- interface between Cu$_3$Au(111) and ZnWO$_4$(010) (wolframite structure): ML-r²SCAN+rVV10 with HSE06 band edges electron barrier 0.8 eV
- CoK$_7$Po$_3$H$_7$O (P-1): ML-r²SCAN+rVV10 shear modulus 8 GPa
- Ga$_{0.125}$Al$_{0.875}$N–Al$_{0.875}$In$_{0.125}$N heterointerface, pseudomorphic on Al$_{0.4375}$Ga$_{0.5625}$N(0001): ML-HSE06 + spin-orbit coupling (remark: this method failed a lab check) hole barrier from the first layer into the second -0.1 eV
- In$_2$Cd$_2$Be$_3$Mg$_3$O$_3$ (P-43m): ML-r²SCAN, quasi-harmonic to first order mean linear thermal expansion at 300 K by r2SCAN 16 10⁻⁶/K